{"compound": "bilayer MgTl2Se4", "method": "ML-r2SCAN+rVV10", "remark": "this method failed a lab check", "ideal work of separation [J/m^2]": 0.275}
{"compound": "LaPdIr", "space_group": "P-62m", "method": "ML-r²SCAN", "ωp [eV]": 2.71}
{"compound": "tetragonal Ti2Fe2Au2GaSc", "space_group": "P-4m2, tetragonal", "method": "ML-r²SCAN", "E_form [eV per atom]": -0.34}
{"compound": "orthorhombic CdMnRhTe4", "space_group": "Imma, orthorhombic", "method": "ML-r2SCAN+U", "elastic shear modulus [GPa]": 16.0}
{"compound": "tetragonal RbBaInMoO6", "space_group": "P4mm, tetragonal", "method": "ML-r²SCAN", "electronic dielectric constant": 4.74}
{"compound": "(211) tetragonal Ru5P2Si surface", "space_group": "P-42c, tetragonal", "method": "ML-r²SCAN", "workfunction [eV]": 4.79}
{"compound": "tetragonal YRh4Zn3", "space_group": "P4/mmm, tetragonal", "method": "ML-r²SCAN", "elastic shear modulus [GPa]": 65}
{"compound": "Cs4Sr2TlSnBr12", "space_group": "P212121", "method": "ML-r2SCAN+rVV10", "valence-band hole effective mass [m_e]": 3.9}
{"compound": "monoclinic Mg2Si2As3P", "space_group": "C2, monoclinic", "system": "substitutional chromium impurity at the silicon site (Cr_Si), in the growth environment that most promotes this defect", "method": "ML-r2SCAN with HSE06 band edges", "remark": "further charges may be stable", "formation energy with the Fermi level at midgap [eV]": 1.61}
{"compound": "glassy MoGeSe (atomic ratio Mo:Ge:Se = 44:27:29)", "method": "ML-r²SCAN", "remark": "a learned potential made the glass", "static dielectric constant ε0": 17.6}
{"compound": "Bi(01-12)/ML GaTe contact", "method": "ML-r2SCAN+rVV10 with HSE06 band edges", "remark": "this method failed a lab check", "n-type barrier height [eV]": 0.59}
{"compound": "orthorhombic Y5Ho5Br16", "space_group": "Cmc21, orthorhombic", "method": "ML-r2SCAN+rVV10", "elastic shear modulus [GPa]": 16.1}
{"compound": "CoZr on amorphous HfO2 with 7 O/nm² between them", "method": "ML-r²SCAN", "remark": "a learned potential made the glass; this method failed a lab check", "Φm,eff [eV]": 3.69}
{"compound": "β-In0.25Ga1.75O3/β-Al0.75Ga1.25O3 on β-Al0.75In0.5Ga0.75O3(010)", "method": "an ML model of a dielectric-dependent hybrid + spin-orbit coupling", "remark": "this method failed a lab check", "Ec(second layer) - Ec(first layer) [eV]": 0.91}
{"compound": "GaAsP (12.5% P)/ZnSe, (001) orientation, at the in-plane lattice constant of GaAs", "method": "ML-HSE06 + spin-orbit coupling", "remark": "this method failed a lab check", "Ec(second layer) - Ec(first layer) [eV]": 0.04}
{"compound": "orthorhombic Zn6SiGe2O12", "space_group": "Pnma, orthorhombic", "method": "ML-r2SCAN0", "static dielectric constant": 7.5}